Crystal & Symmetry & Theory & Result \\
\hline
Cs$_2$Rb$_6$BaHg$_3$H$_{16}$ & No. 15 & ML-r²SCAN & binding energy per atom relative to free atoms (SOC included) 1.91 eV atom⁻¹ \\
C$_3$H$_4$N$_2$O$_2$ & No. 15 & ML-r2SCAN+rVV10 shifted to the HSE06 gap & predicted excess of the optical onset over the energy gap 0.129 eV \\